ML-r²SCAN predicts that Co3Cu4RhO8 in No. 44 (at 300 K) has an isotopically pure lattice thermal conductivity of 31.0 W m-1 K-1. ML-r²SCAN gives a film of Ru3Cu on HfO2 (remark: a learned potential made the glass) a rigid work of separation of 1.85 J/m2. ML-r²SCAN predicts that Li2AlRhO4 in C2/m has a predicted electronic band gap of 2.24 eV. ML-r²SCAN predicts that the (112) surface plane of Ni8Ir2Si in No. 12 has a surface energy γ of 2.15 J/m2. ML-r2SCAN+D3 predicts that Si0.56Sb0.15Se0.24S0.05 glass (remark: a learned potential made the glass) has a predicted band gap excluding tail states of 1.47 eV. ML-r²SCAN gives the (103) surface plane of KPd2P2 in No. 139 a work function Φ of 3.64 eV. ML-r2SCAN+rVV10 gives the (0001) surface plane of TlNpSnBr6 in No. 163 a surface energy γ of 0.14 J/m2. ML-r²SCAN gives PbHf15O32 in No. 1 (at 300 K) an isotopically pure lattice thermal conductivity of 5.9 W m-1 K-1. ML-r2SCAN+rVV10 with HSE06 band edges gives single-layer MoS2 supported on Pd(100) (remark: this method failed a lab check) an E_c − E_F at the interface of 0.94 eV. ML-r²SCAN gives SrLiLu2Zr2TeO13 in P312 a bulk modulus B of 108 GPa. ML-r²SCAN predicts that the (211) surface plane of LaIr4As2 in No. 136 has a work function Φ of 4.18 eV. an ML model of a dielectric-dependent hybrid+SOC predicts that the KNbO3–Ba0.5Sr0.5Zr0.25Sn0.75O3 heterointerface, strained to Ba0.5Pb0.5SnO3 (001) (remark: this method failed a lab check) has a valence band offset of KNbO3 with respect to Ba0.5Sr0.5Zr0.25Sn0.75O3 of 0.74 eV. ML-r2SCAN+rVV10 predicts that the Al(111)/ZrO2(−111) (baddeleyite type) interface (remark: this method failed a lab check) has a work of separation of 1.10 J/m2. ML-r²SCAN gives Na4In in I4/m a modulus of rigidity of 5.6 GPa. ML-r²SCAN predicts that the (001) surface of SO2 in C2 (from the bulk band edges) has a valence band maximum below the vacuum level of 7.63 eV. ML-r2SCAN+rVV10 predicts that Pm-3m ScAl3(100) on P-4m2 AlInAs2(001) [zincblende (100)] (remark: this method failed a lab check) has a work of separation of 1.42 J/m2. ML-r²SCAN predicts that YGa4N5 in No. 13 has a predicted electronic band gap of 1.43 eV. ML-r2SCAN+rVV10 gives Pm-3m TiRe(111) on P42/nmc ZrO2(101) (remark: this method failed a lab check) a work of separation of 2.16 J/m2. ML-HSE06+SOC predicts that the In0.25Ga0.75N–Al0.0625Ga0.9375N heterointerface, strained to GaN (0001) (remark: this method failed a lab check) has a conduction band offset of Al0.0625Ga0.9375N with respect to In0.25Ga0.75N of 0.74 eV. ML-RPBE predicts that the (10-2) surface plane of Sc2CoNiRuIn in No. 11 has a RPBE-calculated nitrogen adsorption energy ΔE_N* of -1.13 eV. ML-r2SCAN+rVV10 with HSE06 band edges predicts that InPO4(010) covered by cubic ZnS(111)A has a valence band offset of ZnS with respect to InPO4 of 1.50 eV. ML-r²SCAN predicts that MnSn2SbO8 in No. 65 has a clamped-ion permittivity ε_∞ computed with the r2SCAN functional of 4.63. ML-HSE06 gives a W substitutional on Nb (WNb) in K3NbSe4 in No. 62 (remark: further charges may be stable) an E(0/-) - E_VBM of 2.47 eV. ML-r²SCAN gives one nitrogen and one zinc atom with their lattice sites swapped in ZnN2 in No. 14 (charge: 0) an antisite pair formation energy (nearby sites) of 4.40 eV. ML-r²SCAN gives the (001) surface plane of CaLaThB3N6 in No. 2 a ΔE_ads(NH3) at the r²SCAN level of -0.99 eV. ML-r2SCAN+rVV10 with HSE06 band edges gives monolayer GeS on CoSi2(111) (remark: this method failed a lab check) an E_c − E_F at the interface of 1.29 eV. ML-r2SCAN with HSE06 band edges predicts that a Se substitutional on P (SeP) in MnP4 in No. 2 (in the growth that favours it most) (remark: further charges may be stable) has an E_form (E_F at midgap) of 1.19 eV. ML-r2SCAN with HSE06 band edges gives a N substitutional on O (NO) in Rb3(CO3)F in No. 167 (remark: further charges may be stable) an E(0/-) - E_VBM of 3.39 eV. ML-r²SCAN gives Sc6Zr2CN in Fm-3m a plasma frequency of 2.51 eV. ML-r²SCAN gives SrAl2O4 in No. 11 (remark: without LO-TO splitting) a highest phonon wavenumber at q = 0 (without LO–TO splitting) of 759 cm-1. ML-r2SCAN+rVV10 predicts that the HfSiS(001)/Au(111) interface (remark: this method failed a lab check) has a work of separation of 0.83 J/m2. ML-r²SCAN gives the (10-1) surface of Pd7Al3 in C2/m a work function Φ of 4.55 eV.